## MnIrO₃ (P2₁/c), T = 300 K
ML-DFT-r2SCAN results
c-axis phonon thermal conductivity kph: 7.8 W m-1 K-1